A machine-learned model estimated all of the following values to approximate the stated functional; they are not calculations or measurements. Some random noise has been added.

Note on NiAl(110) deposited over O at a dose of 9.3e14 cm^-2 on rutile-type MgF2(100) (remark: not checked against measurements): relaxed film-substrate work of separation with ML-r2SCAN is 0.41 J/m2.
Within ML-r2SCAN, the segregation energy per atom (most stable interface position minus a position inside the semiconductor) for a single W interstitial sitting between the ScGe film and the Ge(111) surface (remark: an idealized interface) comes to -2.2 eV.
The work of separation for the RuAl(110)/α-MoB-type WB(112) interface with 3/4 ML of S (remark: this method has passed no lab check, and failed one on pairs that react), according to ML-r2SCAN+rVV10, is 1.53 J/m².
At the ML-HSE06 level, the neutral-state binding energy for a single P atom replacing Mg and substitutional Ag on the Mg site on neighbouring sites in MgO (Fm-3m) is about 5.3 eV.
The binding energy of the added interstitial that ML-HSE06 assigns to the Hf_i defect trapped by a complex of one vacancy and three N on adjoining lattice sites in germanium (remark: all defects neutral) is 4.5 eV.
Modelling the Rh(111)/Sr-ended SrHfO3(101) (orthorhombic perovskite structure) interface with an amount of Cl equivalent to 1/2 ML (remark: this method failed a lab check: a work of adhesion's change between two substrates) with ML-r2SCAN+rVV10, one finds that the relaxed interfacial work of separation is 0.9 J/m2.
The table lists the ML-HSE06 neutral-state binding energy for Ni at an interstitial site adjacent to Hf occupying one Ge site in Ge as 1.1 eV.
With exchange and correlation described by ML-HSE06, the binding energy (neutral pair relative to its separate neutral parts, positive if bound) for substitutional Na on the Ge site adjacent to interstitial Na in germanium is 1.7 eV.
Evaluating the relaxed film-substrate work of separation for Os(0001) on W-ended WC(0001) (tungsten carbide structure) with 5.7e14 atoms/cm² of Si trapped beneath the film (remark: this method has passed no lab check, and failed one on pairs that react) with ML-r2SCAN+rVV10 gives 3.6 J/m².
